Estimates from a network trained on simulations for real and hypothetical materials (not simulated directly)

ML-r²SCAN+rVV10 with HSE06 band edges gives BaSO4(100) (baryte type) with an Ir(111) overlayer an electron barrier of 3.94 eV.

ML-r²SCAN+rVV10 with HSE06 band edges predicts that MgCO3(10−14) (calcite type) with an Au(001) overlayer has an electron barrier of 3.32 eV.

ML-r²SCAN+rVV10 with HSE06 band edges gives BaO-terminated BaSnO3(001) (cubic perovskite type) with a Pb(001) overlayer an electron barrier of -0.16 eV.

ML-r²SCAN+rVV10 with HSE06 band edges predicts that Al3Sc(111) on LaAlO3(10−14) (rhombohedral perovskite structure) has an electron barrier of 1.11 eV.